Surrogate-model predictions

ScPt3(100)/ScNiSb(100) by estimated r2SCAN+rVV10 (remark: this method failed a lab check: work of separation) -> work per unit area to separate the interface into two free surfaces 3.37 J m-2
Ta(110)/calcium hexaboride-structured LaB6(111) interface by estimated r2SCAN+rVV10 (remark: this method has passed no lab check, and failed one on pairs that react) -> reversible work per unit area to separate the interface into two free surfaces 3.81 J m-2
CuAu(101)/shcherbinaite-structured V2O5(001) interface by estimated r2SCAN+rVV10 (remark: this method failed a lab check: a work of adhesion's change between two substrates) -> reversible work per unit area to separate the interface into two free surfaces 0.67 J m-2
NdS2(010)/CsF(100) by estimated r2SCAN+rVV10 -> work per unit area to separate the interface into two free surfaces 0.56 J m-2
Pt(100)/NaMgAs(101) by estimated r2SCAN+rVV10 (remark: this method failed a lab check: work of separation) -> work per unit area to separate the interface into two free surfaces 2.03 J m-2
Ti(10-10)/InN(11-20) by estimated r2SCAN+rVV10 (remark: this method failed a lab check: work of separation) -> work per unit area to separate the interface into two free surfaces 4.5 J m-2
I-42m V3S(100) on F-43m AlSb(110) by estimated r2SCAN+rVV10 (remark: this method failed a lab check: work of separation) -> work per unit area to separate the interface into two free surfaces 1.8 J m-2
I4/mcm CoSn2(100) on Imm2 Cu2GeTe3(101) by estimated r2SCAN+rVV10 -> work per unit area to separate the interface into two free surfaces 0.92 J m-2
CoAl(110)/spinel-structured MgAl2O4(001) interface by estimated r2SCAN+rVV10 (remark: this method failed a lab check: a work of adhesion's change between two substrates) -> reversible work per unit area to separate the interface into two free surfaces 0.74 J m-2
Ta(110)/Si-terminated A15-structured Mo3Si(110) interface by estimated r2SCAN+rVV10 (remark: this method has passed no lab check, and failed one on pairs that react) -> reversible work per unit area to separate the interface into two free surfaces 4.31 J m-2
R-3c LaCuO3(01-12) on P21/m PbTi3O7(100) by estimated r2SCAN+rVV10 (remark: this method failed a lab check: work of separation) -> work per unit area to separate the interface into two free surfaces 0.79 J m-2
Ag2SO4(011)/Cu2O(110) by estimated r2SCAN+rVV10 -> work per unit area to separate the interface into two free surfaces 1.5 J m-2